{"formula": "Co2Y2Ge2C", "sg": "C2/m, No. 12", "xc": "ML-r²SCAN", "Debye temperature [K]": 421}
{"formula": "Yb8HgGe7H8I8", "sg": "P-1", "xc": "ML-r2SCAN+rVV10", "V/N [Å3/atom]": 23.3}